Estimates, from a fitted model

Columns: ML-estimated relative permittivity; ML-estimated volume per atom [Å³/atom]
Ca₂I₂O, 9 28.5
Ca2SmNbO6, 29 13.37
Be0.07Mg0.93O, 10 9.20
ZnMnF₄, 7.8 12.47
Ba₀.₉Sr₀.₁ZrO₃, 52 14.71
Dy₂MnZnO₆, 18 11.15
Al₁.₄Fe₀.₆O₃, 13 9.49
ZnPdO₂, 12 11.50
La₃NdEu₃RhO₁₂, 21 14.36
Ba3SbFeO3, 18 23.3
La₂AlCoO₆ (R-3c), 21 11.03